Estimates for ideal, clean interfaces

surrogate r2SCAN+rVV10 gives hexagonal BeO(11-20) with a cubic Y2Ti2O7(100) overlayer a work of interfacial separation of 0.95 J/m².

surrogate r2SCAN+rVV10 predicts that orthorhombic V3B4(001) with a cubic HoTl(110) overlayer has a work of interfacial separation of 3.3 J/m².

surrogate r2SCAN+rVV10 gives orthorhombic GeAsSe(001) with a cubic Nb3Pt(100) overlayer (remark: this method failed a lab check: work of separation) a work of interfacial separation of 2.77 J/m².

surrogate r2SCAN+rVV10 predicts that orthorhombic AuSn4(010) with a cubic RuAl(100) overlayer has a work of interfacial separation of 4.06 J/m².

surrogate r2SCAN+rVV10 predicts that P6/mmm YCu5(10-10) on Fm-3m Ag(100) has a work of interfacial separation of 2.29 J/m².

surrogate r2SCAN+rVV10 gives PuBr3-type DyCl3(010) with a hexagonal Y5Ge3(0001) overlayer (remark: this method failed a lab check: work of separation) a work of interfacial separation of 1.48 J/m².

surrogate r2SCAN+rVV10 predicts that α-SrBr2(110) with a hexagonal Ho(10-10) overlayer (remark: this method failed a lab check: work of separation) has a work of interfacial separation of 1.03 J/m².

surrogate r2SCAN+rVV10 predicts that the Ca(001)/Zr-ended Zr2SnC(0001) interface (remark: this method has passed no lab check, and failed one on pairs that react) has a work of separation (WoS) of 1.83 J/m².

surrogate r2SCAN+rVV10 predicts that chalcopyrite CuInTe2(001) with a bcc W(100) overlayer (remark: this method failed a lab check: work of separation) has a work of interfacial separation of 2.52 J/m².

surrogate r2SCAN+rVV10 gives α-Mg3Sb2(10-11) with a rhombohedral RbSmS2(10-14) overlayer a work of interfacial separation of 0.73 J/m².

surrogate r2SCAN+rVV10 predicts that orthorhombic ZrGeTe4(010) with a tetragonal CuInS2(110) overlayer has a work of interfacial separation of 0.35 J/m².

surrogate r2SCAN+rVV10 gives the Ir(111)/TaSi2(10−11) interface (remark: this method has passed no lab check, and failed one on pairs that react) a work of separation (WoS) of 4.57 J/m².

surrogate r2SCAN+rVV10 gives cubic ZnS(111)B with a B20 PdGa(111) overlayer (remark: this method failed a lab check: work of separation) a work of interfacial separation of 1.56 J/m².

surrogate r2SCAN+rVV10 gives trigonal Si3N4(10-10) with a marcasite-type OsSb2(110) overlayer a work of interfacial separation of 1.34 J/m².

surrogate r2SCAN+rVV10 gives F-43m AlP(111)A on Fm-3m Na2S(111) a work of interfacial separation of 0.69 J/m².

surrogate r2SCAN+rVV10 gives CsCl-type HoHg(110) with an orthorhombic YGe(010) overlayer a work of interfacial separation of 1.95 J/m².

surrogate r2SCAN+rVV10 predicts that rhombohedral BaSiF6(11-20) with a tetragonal CuGaS2(101) overlayer has a work of interfacial separation of 0.25 J/m².

surrogate r2SCAN+rVV10 gives spinel MgSc2S4(110) with a monoclinic InTaO4(110) overlayer a work of interfacial separation of 1.13 J/m².

surrogate r2SCAN+rVV10 gives β′-NbRu(101) with a rhombohedral As(0001) overlayer a work of interfacial separation of 2.2 J/m².

surrogate r2SCAN+rVV10 predicts that Fm-3m NiSi2(110) on F-43m InSb(110) (remark: this method failed a lab check: work of separation) has a work of interfacial separation of 0.86 J/m².

surrogate r2SCAN+rVV10 predicts that P4/nmm Ba2OTe(001) on I41/a CaWO4(001) has a work of interfacial separation of 0.6 J/m².

surrogate r2SCAN+rVV10 predicts that monoclinic Te2O5(100) with a hexagonal BeO(0001)A overlayer has a work of interfacial separation of 2.19 J/m².

surrogate r2SCAN+rVV10 predicts that I4/mmm Ca4Bi2O(001) on P42/mnm TiO2(100) has a work of interfacial separation of 0.97 J/m².

surrogate r2SCAN+rVV10 predicts that rhombohedral TlBiTe2(0001) with a cubic CdSe(111)A overlayer has a work of interfacial separation of 0.43 J/m².

surrogate r2SCAN+rVV10 gives tetragonal Cr5B3(112) with a cubic FeRh(111) overlayer a work of interfacial separation of 4.81 J/m².

surrogate r2SCAN+rVV10 gives tetragonal TiAl(110) with a monoclinic Ni3Sn4(100) overlayer a work of interfacial separation of 3.05 J/m².

surrogate r2SCAN+rVV10 gives P63/mmc Sr(10-10) on I4/mcm KInTe2(100) (remark: this method failed a lab check: work of separation) a work of interfacial separation of 1.47 J/m².

surrogate r2SCAN+rVV10 gives fcc Cu(110) with a Chevrel-phase Mo3Te4(01-12) overlayer a work of interfacial separation of 1.28 J/m².

surrogate r2SCAN+rVV10 predicts that Im-3m Li(110) on Cmcm CaTi2O4(001) has a work of interfacial separation of 1.29 J/m².

surrogate r2SCAN+rVV10 predicts that tetragonal KAlF4(001) with a hexagonal ZnO(10-10) overlayer has a work of interfacial separation of 0.37 J/m².

surrogate r2SCAN+rVV10 gives Pm-3m Cu3Au(111) on P-4m2 HgCdTe2(001) [zincblende (100)] (remark: this method failed a lab check: work of separation) a work of interfacial separation of 1.04 J/m².

surrogate r2SCAN+rVV10 predicts that Pmn21 Ag3PS4(010) on P63mc ZnS(10-10) [4H polytype] has a work of interfacial separation of 0.51 J/m².